Predictions of a model fitted to DFT

Q: What does ML-r2SCAN+rVV10 give for Li<sub>2</sub>Pb<sub>2</sub>Te<sub>3</sub> (R-3m)?
A: The Young's modulus is 50 GPa.

Task: estimate the ML-r2SCAN result for neutral V<sub>Nb</sub> in ScNb<sub>2</sub>Tl (Fm-3m).
Answer: change of the net moment by a vacancy 0.003 μB

Q: What does ML-r2SCAN+rVV10 give for MgCdSeO (P3m1)?
A: The density is 4.90 g/cm³.

Q: What does ML-r2SCAN give for Cs<sub>3</sub>Zn<sub>2</sub>F<sub>7</sub>(101) (I4/mmm)?
A: The predicted gap at face is 4.91 eV.